{"compound": "BaLi₂V₂PtO₁₀", "space_group": "P2₁/c", "method": "ML-DFT (r2SCAN)", "ion-clamped dielectric constant (r²SCAN)": 4.99}
{"compound": "Rb₂BaZn₂Se₄", "space_group": "C2/m", "method": "ML-r²SCAN and r²SCAN+rVV10", "electronic part of the relative permittivity (ε_el)": 4.66}
{"compound": "CaYCuTe3", "space_group": "Cmcm", "method": "ML-r²SCAN and r²SCAN+rVV10", "electronic part of the relative permittivity (ε_el)": 8.8}
{"compound": "Hf₂Zr₅InC₂N₁₃", "space_group": "P2₁/m", "method": "ML-DFT (r2SCAN)", "ion-clamped dielectric constant (r²SCAN)": 7.24}
{"compound": "Na3Li21Gd8I48", "space_group": "R-3m", "method": "ML-hybrid DFT (HSE06)", "electronic part of the relative permittivity (ε_el)": 3.83}
{"compound": "SrNb₂Si₄O₁₄", "space_group": "Pc", "method": "ML-hybrid DFT (HSE06)", "electronic part of the relative permittivity (ε_el)": 3.04}
{"compound": "Zn3B7O13Cl", "space_group": "R3c", "method": "ML-hybrid DFT (HSE06)", "electronic part of the relative permittivity (ε_el)": 2.95}
{"compound": "LiNdOTe", "space_group": "P4/nmm", "method": "ML-DFT (r2SCAN)", "ion-clamped dielectric constant (r²SCAN)": 5.90}